Compound & Symmetry & Functional & Result \\
\hline
trigonal AuGeTe (01-12) surface & P3m1, trigonal & ML-r2SCAN+rVV10 & surface energy 0.5 J/m² \\
TiCu on Si(001) & - & ML-r²SCAN & interface energy -0.4 J/m² \\